Estimates, from a fitted model

For each compound: ML-estimated refractive index; ML-estimated Debye temperature θ_D [K]; ML-estimated formation enthalpy [eV/atom]
Gd1.06Bi0.94Ru2O6.94 = 2.70 405 -1.89
InKS2O6 = 1.65 279 -1.69
B0.7Ga0.3N = 2.13 1029 -1.04
sodium gadolinium tungstate = 2.02 326 -2.68
cesium tetrathioarsenate = 1.89 135 -1.10
BaSbH2O2F3 = 1.63 252 -2.30
LaAs2NdO8 = 1.88 416 -2.68
KI0.42Br0.58 = 1.62 148 -1.89